{"compound": "Mo7UH6Cl4O10", "space_group": "P-1, #2", "method": "ML-DFT-HSE06", "predicted energy band gap [eV]": 1.84}
{"compound": "Ti12W4CdBa15O48", "space_group": "Cm, #8", "method": "ML-DFT-HSE06", "predicted energy band gap [eV]": 0.68}
{"compound": "Pt2Rh", "space_group": "I4/mmm, #139", "method": "ML-DFT-HSE06", "predicted energy band gap [eV]": 0.00}
{"compound": "Nb3MoPO12", "space_group": "Pmm2", "method": "ML-DFT-HSE06", "predicted energy band gap [eV]": 1.39}
{"compound": "V4CuTe4PdO20", "space_group": "P-1, #2", "method": "ML-DFT-HSE06", "predicted energy band gap [eV]": 2.80}
{"compound": "Cs4PdAs2S8", "space_group": "Ama2", "method": "ML-DFT-HSE06", "predicted energy band gap [eV]": 2.77}
{"compound": "Mn3Ca3CN2", "space_group": "Fd-3m, #227", "method": "ML-DFT-HSE06", "predicted energy band gap [eV]": 0.00}
{"compound": "K3Cd2CuBiSe5O4", "space_group": "C2/c", "method": "ML-DD-r2SCANH with spin-orbit coupling", "predicted energy band gap [eV]": 1.81}